Machine-learning estimates, not calculations

ML-estimated r2SCAN run on cuprite Cu2O, +1 state of the interstitial As atom finished: migration barrier = 0.67 eV
ML-estimated r2SCAN run on ZnSe [F-43m], manganese migration by the interstitial mechanism, zinc-blende, charge +2 finished: migration barrier = 0.57 eV
surrogate r2SCAN run on 4H-SiC, K_C-V_C pair [+1] finished: migration enthalpy = 4.37 eV